Crystal	Space group	Case	Theory	Remark	Result
Au(111) [Fm3̄m] grown on SnF₂(110) [Fm3̄m]	-	-	ML-r2SCAN+rVV10	this method failed a lab check	work of separation 0.5 J/m²
two-layer ZnSeO₃(H₂O)	-	-	ML-r2SCAN+rVV10	this method failed a lab check	work of separation 0.27 J/m²
SbVO₅(101) surface	Pnma	from the bulk band edges	ML-HSE06	-	ionization potential 9.7 eV
Mg6PdO8	Fm-3m	(100) surface	ML-r2SCAN	-	surface energy 1.2 J/m²
Pd₁₄AgSb	P4/mmm	-	ML-r2SCAN	-	shear modulus 42 GPa
AgMn(SeO₄)₂	P1̄	-	ML-r2SCAN+U	-	shear modulus 21 GPa
LaCrGe₃	P6₃/mmc	Cr/Ge site exchange, charge: 0	ML-r2SCAN	-	energy to exchange two nearby atoms 2.5 eV
Si0.90625Sn0.09375/Ge0.96875Sn0.03125 on GaAs(110)	-	-	ML-HSE06 + spin-orbit coupling	this method failed a lab check	hole barrier from the first layer into the second -0.5 eV